Sr2Ga3Ge (#25) was studied in ML-r2SCAN meta-GGA, where its Drude plasma frequency equals 3.23 eV.
Sc2ZrGa6 (P-1) was studied in ML-r2SCAN meta-GGA, where its Drude plasma frequency equals 3.62 eV.
Ni2CrSe6 (P42/nmc) was studied in ML-r²SCAN+rVV10, where its Drude plasma frequency equals 2.27 eV.
Zr3Ru4Sn4 (P42/mmc) was studied in ML-r2SCAN meta-GGA, where its Drude plasma frequency equals 1.99 eV.
Within ML-r2SCAN meta-GGA, Na2La2Mn2AlO10 (#139) is found to have a Drude plasma frequency of 1.83 eV.
Cu4NiIrPt8 (P2) was studied in ML-r2SCAN meta-GGA, where its Drude plasma frequency equals 3.82 eV.
V3Ga3Fe3Co2Cu (#8) was studied in ML-r2SCAN meta-GGA, where its Drude plasma frequency equals 2.13 eV.
SrCuMg (#187) was studied in ML-r2SCAN meta-GGA, where its Drude plasma frequency equals 5.33 eV.
Mg2ZrMoPd2 (#2) was studied in ML-r2SCAN meta-GGA, where its Drude plasma frequency equals 3.47 eV.
Within ML-r2SCAN meta-GGA, Y5Zn5Sn2Ge3Pt10 (#1) is found to have a Drude plasma frequency of 3.19 eV.
Within ML-r2SCAN meta-GGA, CeSi5 (#71) is found to have a Drude plasma frequency of 4.69 eV.
TaAl15CrGa4 (#162) was studied in ML-r2SCAN meta-GGA, where its Drude plasma frequency equals 4.49 eV.